Estimated by a model fitted to DFT

* cubic magnesium oxide (Fm-3m), vacant O site next to vanadium in an interstitial position: surrogate hybrid DFT (HSE06) (remark: shallow levels aren't counted) (5+/3+) thermodynamic transition level below the conduction band edge 5.16 eV
* β-Ga2O3, W on the Ga site beside In replacing a Ga atom: ML-estimated HSE06 (remark: shallow levels aren't counted) transition level below conduction band (+3/+2) 2.41 eV
* α-Al2O3, substitutional P on the Al sublattice paired with a F_i interstitial: ML-estimated HSE06 (remark: shallow levels aren't counted) distance of the +2/+1 level below the conduction band 7.32 eV
* crystalline InGaZnO4, with Ga and Zn ordered in rows, Mg substituting for In directly beside the Al_Zn substitutional defect: surrogate HSE06 (remark: shallow levels aren't counted) transition level below conduction band (+1/0) 2.82 eV
* HfZrO4 (Pc), calcium in place of one zirconium atom next to substitutional silicon on the hafnium sublattice, an ordered alloy: ML-HSE06 (remark: shallow levels aren't counted) -2/-4 thermodynamic level below the CBM 0.23 eV
* diamond, complex of an In_C substitution and a V_C vacancy: estimated HSE06 (remark: shallow levels aren't counted) transition level below conduction band (-2/-3) 0.98 eV
* silicon, one Pd atom in place of a host Si atom in the first coordination shell of substitutional C on the Si site: ML-predicted HSE06 (remark: shallow levels aren't counted) E_C − ε(0/-1) 0.19 eV
* rhombohedral LaAlO3 (R-3c), Mo_La substitution beside substitutional C on the O sublattice: ML-estimated HSE06 (remark: shallow levels aren't counted) +1/0 transition level relative to the CBM (downward) 2.37 eV